Machine-learning estimates for possibly hypothetical materials

With ML-r²SCAN+U, we obtain for a (110)-oriented surface of CsF3Mg (Pm-3m) an occupied surface-state energy referenced to the valence band top of 0.58 eV.

Calculations on a (001)-oriented surface of C7H12O6 (P21) with ML-r²SCAN+U yield an occupied surface-state energy referenced to the valence band top of 0.207 eV.